Estimates, from a fitted model

compound | ML-estimated thermal conductivity [W/(m K)]
LiCaF3 is 3.76
TiCoP is 11.1
NbCu3Se1.52S2.48 is 2.84
Tl7Sn2Pd2Cl15 is 0.337
BaSiGa2Se6 is 0.65
BeAl1.97P0.03O4 is 27.8
Mg2Ge0.87Si0.13 is 4.08
Ca2.958Mn0.0027Zn0.0003Fe0.099Al1.94C3O12 is 5.2